Formula & Symmetry & Functional & Remark & Result \\
\hline
Lu$_4$SiAs$_2$S & P2/m, monoclinic & ML-DFT (r2SCAN) & - & ε$_2$^inter(0.5 eV) 12 \\
Sr$_3$Ca$_2$Ga$_{10}$P$_{10}$ (strontium calcium gallium phosphide) & P1, triclinic & ML-r2SCAN with spin–orbit coupling & - & valence-band spin-splitting strength α$_v$ 0.096 eV Å \\
ScTi$_2$InN (scandium titanium indium nitride) & P4/mmm, tetragonal & ML-DFT (r2SCAN) & - & spectral reflectance R(λ) at 650 nm 48 % \\
SrCuInGe2 & Cmmm & ML-DFT (r2SCAN) & - & plasmonic figure of merit −ε′/ε″ at 633 nm 0.1 \\
SrLa4Si3O13 & P63 & ML-DFT (r2SCAN) & - & universal anisotropy index A^U 0.07 \\
Na$_2$BeSiSe$_4$ & I$\bar{4}$, tetragonal & ML-DFT (r2SCAN) & - & ab-plane hole mass 1.1 mₑ \\
Y3HfIr4 & P4/mmm & ML-DFT (r2SCAN) & - & transverse contraction ratio 0.35 \\
Hf3Cu4Au2 & C2/m & ML-DFT (r2SCAN) & - & unscreened plasma energy (minimum over polarisation directions) 3.4 eV \\
Ho$_2$Pd$_2$Al intermetallic & Immm, orthorhombic & ML-DFT (r2SCAN) & - & v$_m$ 2.2 km s⁻¹ \\
La3Mg3In9Ge2S25 & P1 & ML-DFT (r2SCAN) & - & maximum e$_{31}$,f of a clamped film 0.6 C/m² \\
MgTl6SnPb4Se4S6 & R3 & ML-r2SCAN+rVV10 & - & electron effective mass in the ab plane 0.4 mₑ \\
film of I4/mmm Ba$_4$As$_2$O(101) on P6$_3$mc ZnO(11$\bar{2}$0) & - & ML-r2SCAN+rVV10 & - & dipole potential step across the interface -2.3 eV \\
Ca$_3$Sc$_2$O$_5$Cr & P4/mmm, tetragonal & ML-DFT (r2SCAN) & - & stiffness coefficient c$_{66}$ 88 GPa \\
K2ZrSnTe4 & P2/m & ML-r2SCAN+rVV10 & - & RMS Fermi velocity 2.4 ×10⁵ m/s \\
CuAu$_5$Zn$_6$ intermetallic & Immm, orthorhombic & ML-DFT (r2SCAN) & - & average phonon wavenumber 110 cm^-1 \\
SrTaPO$_6$ & P3, trigonal & ML-r2SCAN with spin–orbit coupling & - & valence-band spin-splitting strength α$_v$ 0.088 eV Å \\
ordered CaAl$_{0.25}$In$_{0.75}$ & P4/mmm, tetragonal & ML-DFT (r2SCAN) & - & ε$_2$^inter(1.5 eV) 18 \\
In0.9375Ga0.0625As/Al0.5Ga0.5As0.9375P0.0625 on GaAs(001) & - & ML-HSE06 with spin–orbit coupling & - & predicted bandgap of Al$_{0.5}$Ga$_{0.5}$As$_{0.9375}$P$_{0.0625}$ 2.0 eV \\
film of P6$_3$mc BeO(10$\bar{1}$0) on F$\bar{4}$3m BAs(110) & - & ML-r2SCAN+rVV10 & - & minimum atom–atom distance between film and substrate 1.8 Å \\
Se2Mg & P4/nmm & ML-hybrid DFT (HSE06) & - & predicted electronic band gap E$_g$ with SOC included 1.5 eV \\
RhS$_2$O$_6$ & C2/m, monoclinic & ML-DFT (r2SCAN) & - & predicted hydrostatic deformation potential of the gap (dE_g/dlnV) 0.3 eV \\
Ba$_5$Zn$_{15}$In$_6$Sn$_9$ intermetallic & R$\bar{3}$m, rhombohedral & ML-DFT (r2SCAN) & - & unscreened plasma energy (minimum over polarisation directions) 2.1 eV \\
Sc$_2$SnRh$_3$ intermetallic & P4/mmm, tetragonal & ML-DFT (r2SCAN) & - & spectral reflectance R(λ) at 450 nm 38 % \\
Sc15Ga3Ge2As10 & P-4m2 & ML-DFT (r2SCAN) & - & ε$_2$^inter(1 eV) 18 \\
Nd$_2$Be$_2$SnO$_7$ (neodymium beryllium tin oxide) & I4mm, tetragonal & ML-DFT (r2SCAN) & - & minimum lattice thermal conductivity κ$_{min}$ 1.5 W m-1 K-1 \\
Mg$_{16}$Pt$_7$Rh intermetallic & I$\bar{4}$2m, tetragonal & ML-DFT (r2SCAN) & - & N(E$_F$) with SOC 0.32 per eV per atom \\
S3CaAu3 & P21/m & ML-DFT (r2SCAN) & - & largest intraband plasma frequency 3.7 eV \\
KLaNb$_4$O$_{12}$ (potassium lanthanum niobium oxide) & Pmc2$_1$, orthorhombic & ML-r2SCAN shifted to the HSE06 gap & - & absorption coefficient at 589 nm from direct transitions 0 per μm \\
non-crystalline W$_{49}$Ni$_{39}$Al$_{12}$ (at.%) & - & ML-DFT (r2SCAN) & a learned potential made the glass & average bond length 2.69 Å \\
Sr$_2$HfSe$_3$S & Immm, orthorhombic & ML-r2SCAN+rVV10 and r2SCAN & - & E$_b$ (electron polaron) 44 meV \\
Sn$_6$Ga$_5$In intermetallic & C2/m, monoclinic & ML-DFT (r2SCAN) & - & spectral reflectance R(λ) at 450 nm 81 % \\
KAgGeS$_3$ & Pc, monoclinic & ML-r2SCAN+rVV10 & - & largest frequency gap in the phonon band structure 49 cm^-1 \\